Machine-learning estimates for known or invented materials.

Formula, Theory, Remark, Result
SrHfO3/KTaO3 on PbSnO3(001), an ML model of a dielectric-dependent hybrid+SOC, this method failed a lab check, VBO (SrHfO3 relative to KTaO3) -0.45 eV
"interface of NaTaO3 with CaHfO3, (001) orientation, at the in-plane lattice constant of SrTiO3", an ML model of a dielectric-dependent hybrid+SOC, this method failed a lab check, VBO (NaTaO3 relative to CaHfO3) 0.02 eV
β-AlGaO3/β-Al0.25In0.25Ga1.5O3 on β-Ga2O3(001), an ML model of a dielectric-dependent hybrid+SOC, this method failed a lab check, VBO (β-AlGaO3 relative to β-Al0.25In0.25Ga1.5O3) -0.12 eV
"interface of β-Ga1.75In0.25O3 with β-Al0.75In0.5Ga0.75O3, (−201) orientation, at the in-plane lattice constant of β-Al0.25Ga1.75O3", an ML model of a dielectric-dependent hybrid+SOC, this method failed a lab check, VBO (β-In0.25Ga1.75O3 relative to β-Al0.75In0.5Ga0.75O3) -0.16 eV
KNbO3/YLuO3 on PbZr0.25Hf0.75O3(001), an ML model of a dielectric-dependent hybrid+SOC, this method failed a lab check, VBO (KNbO3 relative to YLuO3) 0.06 eV
"interface of PbHfO3 with LaY0.25Lu0.75O3, (001) orientation, at the in-plane lattice constant of PbSnO3", an ML model of a dielectric-dependent hybrid+SOC, this method failed a lab check, VBO (PbHfO3 relative to LaLu0.75Y0.25O3) 0.35 eV
"interface of PbTi0.75Zr0.25O3 with Ba0.5Pb0.5Hf0.25Sn0.75O3, (001) orientation, at the in-plane lattice constant of SrTiO3", an ML model of a dielectric-dependent hybrid+SOC, this method failed a lab check, VBO (PbZr0.25Ti0.75O3 relative to Ba0.5Pb0.5Hf0.25Sn0.75O3) 0.82 eV
PbZrO3/NaSbO3 on SrTiO3(001), an ML model of a dielectric-dependent hybrid+SOC, this method failed a lab check, VBO (PbZrO3 relative to NaSbO3) 1.73 eV